ZnScInSe$_{3}$ (P2$_{1}$/m) | ML-DFT-HSE06 | predicted electronic band gap: 1.57 eV
a-Al0.49Hf0.29Si0.22Ox | ML-r²SCAN+rVV10 (remark: a learned potential made the glass) | formation energy: -3.30 eV/atom
β-Al$_{0.25}$In$_{0.25}$Ga$_{1.5}$O$_{3}$/β-AlIn$_{0.25}$Ga$_{0.75}$O$_{3}$ interface (substrate: β-Ga$_{2}$O$_{3}$($\bar{2}$01)) | an ML model of a dielectric-dependent hybrid+SOC (remark: this method failed a lab check) | valence band offset E$_{v}$(first layer) − E$_{v}$(second layer): 0.18 eV
Ca$_{2}$SnPbI$_{8}$ (C2/m) | ML-r²SCAN+rVV10 | B$_{0}$: 14.9 GPa